ML-r2SCAN+rVV10 predicts that the As–Ca antisite pair in Ca4As2O (P1) (charge: 0) has a total energy change on exchanging the positions of two nearby atoms of 6.4 eV.
ML-r2SCAN meta-GGA gives the Al–Si antisite pair in Co2AlSi (P4/mmm) (charge: 0) a total energy change on exchanging the positions of two nearby atoms of 0.1 eV.
ML-r2SCAN+rVV10 gives Li and Tl on each other's sites in Li2TlBiCl6 (R-3) (charge: 0) a total energy change on exchanging the positions of two nearby atoms of 0.7 eV.
ML-r2SCAN meta-GGA gives the Al–V antisite pair in V3AlC4 (Pm-3m) (charge: 0) a total energy change on exchanging the positions of two nearby atoms of 0.0 eV.
ML-r2SCAN meta-GGA gives the La–Cu antisite pair in La3Cu3P4 (R-3m) (charge: 0) a total energy change on exchanging the positions of two nearby atoms of 4.6 eV.
ML-r2SCAN meta-GGA predicts that the Pd–Ga antisite pair in Ba2Sr5Sc14Ga7Pd7 (Amm2) (charge: 0) has a total energy change on exchanging the positions of two nearby atoms of 0.3 eV.
ML-r2SCAN+rVV10 gives the Ta–In antisite pair in In3TaS4 (I-43m) (charge: 0) a total energy change on exchanging the positions of two nearby atoms of 3.7 eV.
ML-r2SCAN meta-GGA predicts that the F–O antisite pair in Sb3O4F (Cc) (charge: 0) has a total energy change on exchanging the positions of two nearby atoms of 0.7 eV.
ML-r2SCAN meta-GGA predicts that the Ni–Si antisite pair in InNi2Si2 (I4/mmm) (charge: 0) has a total energy change on exchanging the positions of two nearby atoms of 1.7 eV.
ML-r2SCAN meta-GGA predicts that the C–Br antisite pair in C12H10Br2O3 (P-1) (charge: 0) has a total energy change on exchanging the positions of two nearby atoms of 3.1 eV.
ML-r2SCAN meta-GGA gives Fe and Si on each other's sites in Ca3Fe2Si3O12 (Ia-3d) (charge: 0) a total energy change on exchanging the positions of two nearby atoms of 1.9 eV.
ML-r2SCAN meta-GGA predicts that the Zn–Ru antisite pair in Ru3Zn3O (Fd-3m) (charge: 0) has a total energy change on exchanging the positions of two nearby atoms of 0.8 eV.
ML-r2SCAN meta-GGA gives Y and C on each other's sites in Y2C3Sb (C2/m) (charge: 0) a total energy change on exchanging the positions of two nearby atoms of 6.0 eV.
ML-r2SCAN meta-GGA predicts that the Co–Ga antisite pair in MnCoZnGa (I-42m) (charge: 0) has a total energy change on exchanging the positions of two nearby atoms of 0.6 eV.
ML-r2SCAN meta-GGA predicts that the Ag–W antisite pair in W5AgGe (P4/mmm) (charge: 0) has a total energy change on exchanging the positions of two nearby atoms of 1.4 eV.
ML-r2SCAN meta-GGA predicts that Rh and Zn on each other's sites in RhPt5Zn6 (P2/m) (charge: 0) has a total energy change on exchanging the positions of two nearby atoms of 0.4 eV.
ML-r2SCAN meta-GGA predicts that the N–Rh antisite pair in La8RhN5 (I-4) (charge: 0) has a total energy change on exchanging the positions of two nearby atoms of 0.7 eV.
ML-r2SCAN+rVV10 gives Pt and Nb on each other's sites in Nb2FePtSn2 (I-42d) (charge: 0) a total energy change on exchanging the positions of two nearby atoms of 2.7 eV.
ML-r2SCAN meta-GGA predicts that the Ga–Sc antisite pair in ScGa3O6 (Cm) (charge: 0) has a total energy change on exchanging the positions of two nearby atoms of 0.0 eV.
ML-r2SCAN meta-GGA gives the Ru–Sn antisite pair in CaRu4Sn6 (I-42m) (charge: 0) a total energy change on exchanging the positions of two nearby atoms of 2.3 eV.
ML-r2SCAN meta-GGA gives Sn and Zn on each other's sites in ZnSnAs2 (I-42d) (charge: 0) a total energy change on exchanging the positions of two nearby atoms of 0.7 eV.
ML-r2SCAN meta-GGA gives the Cr–Ge antisite pair in BaCrGe3 (P63/mmc) (charge: 0) a total energy change on exchanging the positions of two nearby atoms of 2.3 eV.
ML-r2SCAN meta-GGA predicts that the Al–Ga antisite pair in BaGaAl (P4/nmm) (charge: 0) has a total energy change on exchanging the positions of two nearby atoms of 0.3 eV.
ML-r2SCAN meta-GGA predicts that the In–Ti antisite pair in Ti2InC MAX phase (charge: 0) has a total energy change on exchanging the positions of two nearby atoms of 4.8 eV.